Surrogate-model predictions

tetragonal rutile SnO2, single Ti atom replacing Sn directly beside one Zr atom in place of a host Sn atom by ML-estimated HSE06 => binding energy (attraction positive) for Ti_Sn(+1) + Zr_Sn(+1) → Ti_Sn–Zr_Sn(+2) 0.1 eV
3C-SiC, one N atom in place of a host Si atom and the Cl-on-Si substitution side by side by ML-HSE06 => defect-pair binding energy for Cl_Si(+2) + N_Si(+1) → Cl_Si–N_Si(+3) 0.07 eV
monoclinic HfO2 (P21/c), nearest-neighbor pair of a Mn_Hf substitution and B at a Hf site by surrogate HSE06 => pair binding energy for a Fermi level at mid-gap 0.26 eV
crystalline InGaZnO4, with Ga and Zn ordered in rows, nearest-neighbour pair of the W_Ga substitutional defect and a single Co interstitial by estimated HSE06 => binding energy (positive if they attract) (between neutral defects) -0.11 eV
diamond, complex of Ga in place of one C atom and interstitial F by surrogate HSE06 => E_B (neutral) 2.63 eV
theta-Al2O3, molybdenum replacing an aluminum atom paired with tellurium in place of one oxygen atom by ML-estimated HSE06 => pair binding energy at total charge +2 0.89 eV
monoclinic ZrO2, C at an interstitial site directly beside a vacant O site by surrogate HSE06 => binding energy for v_O(+2) + C_i(-2) → v_O–C_i(0) 3.17 eV
2H-WS2 (P63/mmc), interstitial Mn atom with B occupying one W site as its nearest neighbour by ML-predicted HSE06 => pair binding energy (B_W(-2) + Mn_i(+1) → B_W–Mn_i(-1)) 2.84 eV
bulk 2H-MoS2, Hf_Mo-Lu_Mo pair by ML-predicted HSE06 => association energy for Hf_Mo(-2) + Lu_Mo(-1) → Hf_Mo–Lu_Mo(-3) -0.82 eV
β-Ga2O3, Li_i interstitial beside a Li_i interstitial by ML-estimated HSE06 => association energy for Li_i(+1) + Li_i(+1) → Li_i–Li_i(+2) -0.19 eV
wurtzite GaN, Ga atom at an interstitial site next to interstitial Li by estimated HSE06 => binding energy of the neutral pair 0.39 eV
h-BN (P63/mmc), Nb_B-Si_B pair by ML-estimated HSE06 => pair binding energy at total charge -2 0.92 eV
beta-Si3N4, Si monovacancy paired with the S-on-N substitution at nearest-neighbour distance by surrogate HSE06 => Fermi-level-dependent binding energy at mid-gap 4.26 eV
cubic GaAs, Ag on the Ga sublattice adjacent to substitutional Y on the Ga site by ML-predicted HSE06 => binding energy (positive if they attract) (Fermi level at the conduction band's bottom) 0.02 eV
Hf0.5Zr0.5O2 in hafnia's polar orthorhombic form, with Hf and Zr in alternate (001) planes, B-on-Zr substitution next to one Ca atom in place of a host Zr atom by ML-predicted HSE06 => complex binding energy with E_F at the conduction band's bottom -0.34 eV
w-AlN, Nb_Al substitutional defect in the first coordination shell of substitutional Ca on the Al site by surrogate HSE06 => binding energy (positive if they attract) (between neutral defects) 3.57 eV